Surrogate-model predictions (not calculations):

formula, functional, electron barrier [eV]
Si3N4(0001) (α-silicon nitride structure) covered by Re(0001), ML-r2SCAN+rVV10 with HSE06 band edges, 3.9
La2O3(0001) (A-type sesquioxide type) covered by W(110), ML-r2SCAN+rVV10 with HSE06 band edges, 1.4
CuAu(101) on ZnWO4(010) (wolframite structure), ML-r2SCAN+rVV10 with HSE06 band edges, 0.9
Mg2SiO4(100) (olivine type) covered by Pt(111), ML-r2SCAN+rVV10 with HSE06 band edges, 4.3
SnO2(110) (rutile type) covered by Hf(0001), ML-r2SCAN+rVV10 with HSE06 band edges, -0.5
Sn(100) on YF3(010) (β-YF3 structure), ML-r2SCAN+rVV10 with HSE06 band edges, 3.7
Pt3Sn(111) on Sb2O3(100) (valentinite structure), ML-r2SCAN+rVV10 with HSE06 band edges, 1.5
ScPO4(100) (zircon type) covered by Ti(0001), ML-r2SCAN+rVV10 with HSE06 band edges, 1.8
Ir(111) on KCl(001) (rock salt structure), ML-r2SCAN+rVV10 with HSE06 band edges, 3.6
BaO-terminated BaSnO3(001) (cubic perovskite type) covered by Ir(111), ML-r2SCAN+rVV10 with HSE06 band edges, 0.3
YVO4(100) (zircon type) covered by Zn(0001), ML-r2SCAN+rVV10 with HSE06 band edges, 0.3
BAs(110) (zinc blende type) covered by Cu3Au(111), ML-r2SCAN+rVV10 with HSE06 band edges, 1.5
LaAlO3(11−20) (rhombohedral perovskite type) covered by Cd(0001), ML-r2SCAN+rVV10 with HSE06 band edges, 1.2
In2O3(01−12) (corundum structure) covered by Pb(001), ML-r2SCAN+rVV10 with HSE06 band edges, -0.3
MgWO4(010) (wolframite type) covered by La(111), ML-r2SCAN+rVV10 with HSE06 band edges, 0.5
Li2O(111) (antifluorite type) covered by Ni(111), ML-r2SCAN+rVV10 with HSE06 band edges, 5.0